Machine-learning estimates, not calculations

ZrO2 (P21/c), vanadium diffusing interstitially, monoclinic, +5 charge state; estimated hybrid DFT (HSE06); migration barrier: 1.98 eV
LaAlO3 (R-3c), W migration by the interstitial mechanism, rhombohedral, charge +4; surrogate r2SCAN; rate-limiting migration barrier: 2.45 eV
3C-SiC, vacancy-mediated As_C (V_C partner), q = 0; ML-estimated r2SCAN; diffusion barrier: 4.72 eV
zinc-blende GaAs, S atom at an interstitial site in the +2 charge state; ML-estimated HSE06; hopping barrier for long-range diffusion: 1.29 eV
HfO2, diffusing Sr interstitials [+2], polar orthorhombic; surrogate HSE06; migration enthalpy: 1.99 eV
Sc2O3, vacancy-mediated Cl_O (V_O partner) in the +3 charge state, bixbyite; ML-predicted HSE06; rate-limiting migration barrier: 1.98 eV
HfZrO4, -2 state of Se in interstitial configuration, ordered ferroelectric; estimated r2SCAN; migration energy: 1.21 eV
ZnO, -1 state of Fe_Zn with a neighbouring V_Zn, wurtzite; ML-r2SCAN; migration energy: 1.09 eV
SnO2 (P42/mnm), C migration by the interstitial mechanism, rutile, charge 0; ML-estimated r2SCAN; migration enthalpy: 1.65 eV
zinc-blende AlAs, B_Al-V_Al pair carrying total charge -3; estimated r2SCAN; migration barrier: 2.24 eV
CdTe (F-43m), Ta_i, q = +4, zinc-blende; ML-predicted r2SCAN; energy barrier for diffusion (excluding formation): 1.43 eV
germanium, W interstitial with charge +2; ML-estimated r2SCAN; migration enthalpy: 1.12 eV
diamond, -1 state of Co_C + V_C complex; surrogate HSE06; kinetic barrier to long-range diffusion: 7.26 eV
CoSi2 (Fm-3m), vacancy-mediated magnesium diffusion, fluorite-type, on Si's site, paired with a vacancy of Si; ML-r2SCAN; migration enthalpy: 1.91 eV
hafnon, HfSiO4, -1 state of As_O–V_O pair; ML-predicted r2SCAN; long-range migration barrier: 4.02 eV
BeO (P63mc), vacancy-mediated Hf_Be (V_Be partner), q = -2, wurtzite; surrogate HSE06; migration barrier: 2.48 eV
TiO2 (P42/mnm), migration of interstitial I, rutile, charge +3; ML-HSE06; migration enthalpy: 1.4 eV
Y3Al5O12, Be interstitial with charge +2, garnet; ML-r2SCAN; migration barrier: 0.9 eV
Si3N4 (P63/m), Ag_int in the +2 charge state, β-phase; estimated HSE06; migration barrier: 0.17 eV
TiN (Fm-3m), bismuth migration by the vacancy mechanism, rock-salt, on Ti's site, paired with a vacancy of Ti; ML-predicted r2SCAN; migration barrier: 4.11 eV
ZnS, Co_int carrying total charge 0, zinc-blende; ML-predicted HSE06; migration barrier: 0.46 eV
orthorhombic Si2N2O, interstitial Se atom carrying total charge -2; estimated r2SCAN; energy barrier for diffusion (excluding formation): 1 eV
SrTiO3 (I4/mcm), migration of interstitial tellurium, tetragonal, charge 0; surrogate r2SCAN; migration energy: 1.14 eV
CaF2, Pt_int in the +2 charge state, fluorite-type; ML-estimated r2SCAN; hopping barrier for long-range diffusion: 2.12 eV